Neural-network predictions for real and hypothetical materials (not calculations):

ML-r²SCAN run on Sr3Al2Te6 [P1, #1], (011) facet finished: surface energy γ = 0.32 J/m2
ML-r2SCAN+rVV10 with HSE06 band edges run on hexagonal Ti5Si3 (0001)/tetragonal Si3Ge (112) [diamond structure (110)] (remark: this method failed a lab check) finished: n-type Schottky barrier height = 0.41 eV